We used a machine-learned model to estimate what the named method would give for every value below; these are not calculations or measurements. Some random noise has been added.

Note on PbO(001) (litharge structure) covered first with 1.1e15 S atoms per square centimetre and then with Ru(0001) (remark: not checked against measurements): relaxed work of separation with ML-predicted r2SCAN is 0.0 J/m².
Estimated work of adhesion (energy per area to part the interface into relaxed surfaces, leaving the impurity where the energy is lower) for Pt(111) in contact with rhenium trioxide-type ReO3(110) across an interface containing 0.67 ML of N (remark: not checked against measurements) (ML-predicted r2SCAN): 0.0 J/m2.
The short answer is that the ML-predicted HSE06 pairwise binding energy for the defect formed when an empty Mo lattice site captures S at an interstitial site in bulk 2H-MoS2 (remark: all defects neutral) is 2.92 eV.
For an overlayer of Na(110) on Si-ended FeSi-type CoSi(111) with 8.3e14 atoms/cm² of Cl at the buried interface (remark: not checked against measurements), the relaxed interfacial work of separation expected from ML-predicted r2SCAN is about 1.4 J/m².
Result for an interstitial Ni atom in the first coordination shell of an extra Ni atom between lattice sites in rutile SnO2, ML-predicted HSE06 level, complex binding energy (sum of the two neutral formation energies minus that of the neutral pair): about 0.3 eV.
According to ML-predicted r2SCAN, the work of adhesion (energy per area to part the interface into relaxed surfaces, leaving the impurity where the energy is lower) for the W(110)/Ti-ended Mn5Si3-type Ti5Si3(0001) interface with O at an areal density of 6.3 nm^-2 (remark: not checked against measurements) equals 1.8 J/m².
For reference, the ML-predicted HSE06 neutral-pair binding energy (positive when the pair is more stable than its separate neutral parts) for Nb at an interstitial site and W at an interstitial site side by side in quartz-type GeO2 is about 1.4 eV.
ML-predicted HSE06 predicts the pair stabilization energy (energy saved by combining two neutral defects into a neutral complex) for a complex of substitutional Sn on the Si site and a single B interstitial at nearest-neighbour separation in SiGe to be 0.1 eV.
The ML-predicted r2SCAN segregation energy (energy change on moving the dopant from inside the semiconductor to its most stable interface site) for the Sn-on-Si substitution at the interface of Si(001) with an overlayer of Pd5B2 (remark: an idealized interface) is about -0.5 eV.
